formula, space group, method, result
Cu₂Fe₂O₅, Pna2₁, ML-r2SCAN and HSE06, electronic permittivity 5.55
RhOCl, P6₃mc, ML-r²SCAN, electronic permittivity by r2SCAN 7.17
Mg₃CdZn₁₂Te₁₆, I4̄m2, ML-r²SCAN, electronic permittivity by r2SCAN 7.12
GaAlS₃, P6̄2m, ML-r²SCAN, electronic permittivity by r2SCAN 5.12
Sr2NpMoO6, P21/c, ML-HSE06, electronic permittivity 5.05
U2MoAs6O24, P21212, ML-HSE06, electronic permittivity 2.90
Sc2Hf2O7, C2/m, ML-r²SCAN, electronic permittivity by r2SCAN 3.68
KLi₃Lu₂O₅, Cmcm, ML-HSE06, electronic permittivity 3.19
Cr₄Ge₈O₃F₃₃, Pmmn, ML-HSE06, electronic permittivity 2.34
Ba₂PSe₃IO₁₂, P1̄, ML-r²SCAN, electronic permittivity 3.31
Sr₃CaBi₂O₉, P1̄, ML-HSE06, electronic permittivity 4.07
NaGeSi₂As₃, P6₃/m, ML-r²SCAN, electronic permittivity 7.61
Cd5TeS4, I-4m2, ML-r2SCAN and r2SCAN+rVV10, electronic permittivity 6.04
BaAs, P6̄m2, ML-r2SCAN and r2SCAN+rVV10, electronic permittivity 8.1
Ag₂HgGeSe₄, C2/m, ML-r²SCAN, electronic permittivity by r2SCAN 10.1
CsNaF2, P4/nmm, ML-HSE06, electronic permittivity 2.12
CdBi2O6, P63/mcm, ML-HSE06, electronic permittivity 4.80
ordered RaSe₀.₈Te₀.₂, Immm, ML-r2SCAN and r2SCAN+rVV10, electronic permittivity 4.74
SrCr2Fe14SnO21, R3, ML-HSE06, electronic permittivity 5.59
Ti₂OsIr₂Ge₂, I4̄2d, ML-r²SCAN, electronic permittivity by r2SCAN 24.2
Cu2CoScO5, Pc, ML-r2SCAN+U and HSE06, electronic permittivity 5.58
Ba₃CaNbBO₈, Cmc2₁, ML-r²SCAN, electronic permittivity 3.78
K₂Tm₂HfP₁₀O₃₁, C2/c, ML-r2SCAN and HSE06, electronic permittivity 2.48
Sr₂Ca₂P₂O, I4/mmm, ML-r²SCAN, electronic permittivity by r2SCAN 6.38
AlGa₆Bi₃Se₉S₃, P1̄, ML-r2SCAN and r2SCAN+rVV10, electronic permittivity 7.49
La2SeS3, Pnma, ML-HSE06, electronic permittivity 7.64
AgLiRh₂O₄, P6̄m2, ML-HSE06, electronic permittivity 6.55
Cs₂KYH₄F₂, I4/mmm, ML-HSE06, electronic permittivity 2.67
Ca₂WMoO₆, C2/m, ML-r2SCAN+U and HSE06, electronic permittivity 5.54
RbPb₄(AsO₄)₃, P6₃, ML-r²SCAN, electronic permittivity by r2SCAN 3.90
CsCaI₃, P321, ML-HSE06, electronic permittivity 3.21
LaPtSb, F4̄3m, ML-HSE06, electronic permittivity 16.7